ML estimates for materials that may not exist (not simulated directly)

ML-r2SCAN, from the Fermi surface run on hafnium(II) oxide in R-3m finished: ⟨ħω_p⟩ = 1.75 eV
ML-r²SCAN run on La2Pt2Cu3 in C2/m finished: ωp = 3.70 eV